Output of a DFT surrogate for known or invented materials

Q: What does ML-r2SCAN+rVV10 give for P6/mmm NbB2(11-20) on R-3m SnSb2Te4(0001) (remark: this method failed a lab check)?
A: The work of separation W_sep is 1.15 J/m².

Task: estimate the ML-r2SCAN+rVV10 result for Fm-3m NaCl(100) on Pnma TaVO5(100) (remark: this method failed a lab check).
Answer: work of separation W_sep 0.22 J/m²

Q: What does ML-r2SCAN+rVV10 give for YGa2(0001) (P6/mmm) grown on Ag4SiO4(110) (P42/n) (remark: this method failed a lab check)?
A: The work of separation W_sep is 3.94 J/m².

Task: estimate the ML-r2SCAN+rVV10 result for Fm-3m Li2O(111) on R-3m NaErS2(0001) (remark: this method failed a lab check).
Answer: work of separation W_sep 0.54 J/m²

Q: What does ML-r2SCAN+rVV10 give for NiGe(101) (Pnma) grown on As2O5(101) (P212121), coincidence cell 2 (remark: this method failed a lab check)?
A: The work of separation W_sep is 1.59 J/m².

Q: What does ML-r2SCAN+rVV10 give for Fm-3m LaSe(100) on R-3m Ga6O(01-12) (remark: this method failed a lab check)?
A: The work of separation W_sep is 1.43 J/m².

Q: What does ML-r2SCAN+rVV10 give for YP(100) (Fm-3m) grown on SrZnO2(100) (Pnma), coincidence cell 2 (remark: this method failed a lab check)?
A: The work of separation W_sep is 1.03 J/m².

Q: What does ML-r2SCAN+rVV10 give for P-4m2 AlGaAs2(100) [zincblende (110)] on Fm-3m K2PtCl6(110) (remark: this method failed a lab check)?
A: The work of separation W_sep is 0.55 J/m².

Q: What does ML-r2SCAN+rVV10 give for Im-3m V(110) on R3c BiAlO3(11-20) (remark: this method failed a lab check)?
A: The work of separation W_sep is 4.13 J/m².

Task: estimate the ML-r2SCAN+rVV10 result for Re(0001) (P63/mmc) grown on PbTiO3(100) (Pm-3m) (remark: this method failed a lab check).
Answer: work of separation W_sep 2.16 J/m²

Task: estimate the ML-r2SCAN+rVV10 result for Pt2Si(112) (I4/mmm) grown on CuAlS2(101) (I-42d) (remark: this method failed a lab check).
Answer: work of separation W_sep 1.24 J/m²

Q: What does ML-r2SCAN+rVV10 give for CuAl2(110) (I4/mcm) grown on TiS3(101) (P21/m) (remark: this method failed a lab check)?
A: The work of separation W_sep is 1.41 J/m².